Formula  Method  Remark  Work of separation [J/m2]
MgCu2-type YNi2(100)/tetragonal Rb2CaH4(001) interface  ML-r2SCAN+rVV10  this method failed a lab check  0.9
P63/mmc Hf(0001) on Imm2 SrSi6N8(010)  ML-r2SCAN+rVV10  this method failed a lab check  3.4
P-6m2 WC(10-10) on I-42d ZnGeP2(100)  ML-r2SCAN+rVV10  this method failed a lab check  2.0
P63/mmc Mg(0001) on P63/mmc Ru(0001), fit 2  ML-r2SCAN+rVV10  this method failed a lab check  3.1
body-centered cubic Mo(110)/orthorhombic CaSnO3(010) interface  ML-r2SCAN+rVV10  this method failed a lab check  3.0
rhombohedral CdCl2(0001)/cubic CaSe(100) interface  ML-r2SCAN+rVV10  this method failed a lab check  0.2
orthorhombic Ag2O3(010)/cubic Si(100) interface, coincidence cell 2  ML-r2SCAN+rVV10  this method failed a lab check  6.2
D8m W5Si3(110)/polar orthorhombic ZrO2(100) interface  ML-r2SCAN+rVV10  this method failed a lab check  2.0
α-Ti2Se(010)/cubic Nb3Ge(100) interface  ML-r2SCAN+rVV10  this method failed a lab check  3.4
tetragonal YB4(110)/triclinic HfZrO4(001) [baddeleyite (001)] interface  ML-r2SCAN+rVV10  this method failed a lab check  2.2
tetragonal Sn(110)/cubic CdS(110) interface  ML-r2SCAN+rVV10  this method failed a lab check  0.7
body-centered cubic Na(100)/MgCu2-type YNi2(111) interface  ML-r2SCAN+rVV10  this method failed a lab check  1.2
Pmc21 ScAlN2(100) [wurtzite (11-20)] on Fm-3m ThO2(111)  ML-r2SCAN+rVV10  this method failed a lab check  1.6
P63/mmc Hf2S(0001) on Fm-3m ZrO2(111), fit 2  ML-r2SCAN+rVV10  this method failed a lab check  2.6
B2 NdCd(110)/cubic TiN(100) interface  ML-r2SCAN+rVV10  this method failed a lab check  1.6
Fd-3m MgAl2O4(100) on R3m InGaZnO4(11-20)  ML-r2SCAN+rVV10  this method failed a lab check  2.3